{"formula": "NbS", "sg": "P-6m2", "case": "(21-31) surface", "xc": "ML-DFT-PBEsol", "E_surf [J/m2]": 1.29}
{"formula": "amorphous In31.4K5.9Ga5.1O57.6", "xc": "ML-r2SCAN+rVV10", "remark": "a learned potential made the glass", "ΔE_form [eV atom⁻¹]": -1.82}
{"formula": "C6H16MgO8", "sg": "P21/c", "xc": "ML-r2SCAN+rVV10", "B0 [GPa]": 21.6}
{"formula": "Ba2CdP2", "sg": "R-3m", "xc": "ML-DD-RSH-CAM with spin-orbit coupling", "predicted electronic band gap [eV]": 1.54}
{"formula": "C14H26CoO6", "sg": "P-1", "case": "temp. 300 K", "xc": "ML-DFT (r2SCAN)", "monoisotopic lattice thermal conductivity [W/m-K]": 1.66}
{"formula": "lutetium silver iridium oxide (Lu2Ag2Ir2O7)", "sg": "Cmm2", "xc": "ML-DFT (r2SCAN)", "predicted electronic band gap [eV]": 0.46}
{"formula": "CuNi4Sn4Rh3Se3O", "sg": "P2/m", "xc": "ML-DFT (r2SCAN)", "B0 [GPa]": 120}
{"formula": "amorphous Ge23.4Y5.4Ta4.7O66.6", "xc": "ML-hybrid DFT (HSE06)", "remark": "a learned potential made the glass", "predicted E_gap (incl. tail states) [eV]": 4.79}
{"formula": "film of Zr2N2S(0001) on Sr2PdO3(001)", "xc": "ML-r2SCAN+rVV10", "remark": "this method failed a lab check", "work of separation (WoS) [J/m2]": 0.91}
{"formula": "amorphous H65Zr18B17", "xc": "ML-DFT (r2SCAN)", "remark": "a learned potential made the glass; the modulus is about 15% above a fully relaxed glass's", "Young modulus [GPa]": 119}
{"formula": "zirconium sulfide (Zr3S4)", "sg": "Cmcm", "case": "S_i migration, path: the easiest", "xc": "ML-r2SCAN on a learned potential's paths", "migration energy barrier [eV]": 1.08}
{"formula": "NiVP2O8", "sg": "P21/c", "xc": "ML-r2SCAN+U", "remark": "without LO-TO splitting", "ω_max(Γ) [1/cm]": 1205}